Surrogate-model predictions

At the ML-estimated r2SCAN+rVV10 level, a CaAg(001)/CdCN₂(11-20) stack (remark: this method failed a lab check: work of separation) shows a work of separation (WoS) of 1.6 J m-2.